# Surrogate-model predictions for known or invented materials (not first-principles results)

crystal, symmetry, system, theory, result
rhombohedral Ga6InZn2, No. 146, -, ML-r2SCAN meta-GGA, visible light transmission (VLT) through a 10 nm film 10 %
hexagonal MgO, No. 186, "neutral magnesium vacancy, Mg-rich", ML-r2SCAN+U, variation of the total magnetic moment 2.3 μB
tetragonal AcBaCoO4, No. 107, -, ML-r2SCAN+U, Debye temperature θD 409 K
monoclinic O6PtSnSr2, No. 14, -, ML-r2SCAN shifted to the HSE06 gap, ideal solar cell efficiency for a 0.5 μm thick absorber with direct absorption only 8 %
monoclinic I8K2Mn3, No. 12, -, ML-r2SCAN+U+rVV10, DOS effective mass md* of the conduction band 2.7 m_0
orthorhombic FO3RbS, No. 56, -, ML-r2SCAN meta-GGA, band center of the strongest IR absorption 1233 1/cm
orthorhombic Co2GaY2, No. 71, -, ML-r2SCAN meta-GGA, vl 4.6 km s⁻¹
monoclinic Ge2Mn6O18Pt, No. 12, -, ML-r2SCAN+U+rVV10, widest gap in the phonon density of states 7 1/cm